- H26C25SN6O4 (space group Cmcm): ML-HSE06 estimated band gap 3.1 eV